These calculated values have been blurred a little, so none is exact

crystal  symmetry  system  theory  remark  result
quartz (SiO₂)  P3₂21, no. 154  Si-site C next to an O vacancy  approximate HSE06  some electrons of C_Si–v_O(-3) may be the host's own; C_Si–v_O(-3) may not be converged  (-2/-3) CTL above the VBM 7.93 eV
InP  -  P-on-In antisite defect next to a P-on-In antisite defect  approximate HSE06  -  (0/-2) CTL above the VBM 1.32 eV
AlN  -  N-site C next to Al-site Hf  approximate HSE06  -  (+1/0) CTL above the VBM 1.44 eV
monoclinic HfO₂  P2₁/c, no. 14  Hf-site Mg next to an O vacancy  approximate HSE06  the host may rearrange around Mg_Hf–v_O(+2)  (+2/0) CTL above the VBM 0.89 eV